ML-r2SCAN+U gives Sr4Cu6F19 (space group I23) a vibrational Helmholtz energy A$_{vib}$ at 298 K of -1 meV per atom.

ML-r²SCAN predicts that BeGeN2 (space group Pna21) has a vibrational Helmholtz energy A$_{vib}$ at 298 K of 90 meV per atom.

ML-r²SCAN gives CaMn2Bi2 (space group P21/m) a vibrational Helmholtz energy A$_{vib}$ at 298 K of -58 meV per atom.

ML-r2SCAN+rVV10 predicts that CuMgIn2Te4 (space group I-42m) has a vibrational Helmholtz energy A$_{vib}$ at 298 K of -61 meV per atom.

ML-r²SCAN predicts that Ca$_8$RhZn$_2$O$_{14}$ (space group C2) has a vibrational Helmholtz energy A$_{vib}$ at 298 K of 27 meV per atom.

ML-r2SCAN+U gives TbSbO4 (space group I4122) a vibrational Helmholtz energy A$_{vib}$ at 298 K of 38 meV per atom.

ML-r²SCAN predicts that Cu$_4$BiSi$_2$S$_7$ (space group P1) has a vibrational Helmholtz energy A$_{vib}$ at 298 K of -7 meV per atom.

ML-r²SCAN predicts that Mg$_3$GaN$_3$ (space group Cmcm) has a vibrational Helmholtz energy A$_{vib}$ at 298 K of 47 meV per atom.

ML-r²SCAN predicts that CuCr$_4$GeTe$_8$ (space group F$\bar{4}$3m) has a vibrational Helmholtz energy A$_{vib}$ at 298 K of -38 meV per atom.

ML-r2SCAN+rVV10 gives Ti15IrS32 (space group Imm2) a vibrational Helmholtz energy A$_{vib}$ at 298 K of 9 meV per atom.

ML-r²SCAN gives AgRhIn (space group Pnma) a vibrational Helmholtz energy A$_{vib}$ at 298 K of -45 meV per atom.

ML-r²SCAN predicts that Mg$_2$TaBe$_3$O$_7$ (space group P1) has a vibrational Helmholtz energy A$_{vib}$ at 298 K of 73 meV per atom.

ML-r²SCAN gives Ca$_4$HfN$_4$ (space group P$\bar{1}$) a vibrational Helmholtz energy A$_{vib}$ at 298 K of 26 meV per atom.

ML-r2SCAN+rVV10 predicts that SrCuF$_4$ (space group P2$_1$/m) has a vibrational Helmholtz energy A$_{vib}$ at 298 K of 5 meV per atom.

ML-r²SCAN predicts that Ta$_2$Ni$_3$Te$_8$ (space group Pbam) has a vibrational Helmholtz energy A$_{vib}$ at 298 K of -38 meV per atom.

ML-r2SCAN+rVV10 gives ordered ZnSiSb$_{0.5}$P$_{1.5}$ (space group C2) a vibrational Helmholtz energy A$_{vib}$ at 298 K of 8 meV per atom.